{"compound": "Cu2 Mg1 Se3 Si1 Te1", "space_group": "Cm, no. 8", "system": "C on the Te site", "method": "ML-DD-RSH-CAM", "remark": "further charges may be stable", "transition level below conduction band (0/-1) [eV]": 1.71}
{"compound": "beta-TeO3", "system": "Ni on the Te site", "method": "ML-r²SCAN with HSE06 band edges", "remark": "further charges may be stable", "transition level below conduction band (0/-1) [eV]": 1.70}